Formula; Method; Remark; Dielectric constant κ (static)
amorphous 48.8SnO2-29.3ZnO-13.4In2O3-8.5Ga2O3 (mol%); ML-DFT (r2SCAN); a learned potential made the glass; 14.7